Crystal & Method & Shortest distance across [Å] \\
\hline
PtGe(011) with a ScRh$_3$(110) overlayer & ML-r2SCAN+rVV10 & 2.3 \\
Cu$_3$Ge(100) with a tetragonal MoO$_2$(001) overlayer & ML-r2SCAN+rVV10 & 2.0 \\
Nd$_2$O$_2$S(0001) with a Ni$_2$In$_3$(01-11) overlayer, coincidence cell 2 & ML-r2SCAN+rVV10 & 2.1 \\
CuInSe$_2$(101) with a LiCl(100) overlayer, coincidence cell 2 & ML-r2SCAN+rVV10 & 2.7 \\
ZrB$_{12}$(110) with a Pd(110) overlayer, coincidence cell 2 & ML-r2SCAN+rVV10 & 2.1 \\
Li$_2$CeP$_2$(0001) with a Ca$_3$SnO(100) overlayer & ML-r2SCAN+rVV10 & 2.2 \\
KO(110) with a Nb$_5$N$_6$(0001) overlayer & ML-r2SCAN+rVV10 & 1.9 \\
CuCl(110) with a Pt(110) overlayer, coincidence cell 2 & ML-r2SCAN+rVV10 & 2.4 \\